Surrogate-model predictions

Task: estimate the estimated hybrid DFT (HSE06) result for As on Hf's site next to Ca on Hf's site in monoclinic HfO2 [P21/c] (remark: shallow levels aren't counted).
Answer: transition level (−5/−3) above E$_v$ 5.3 eV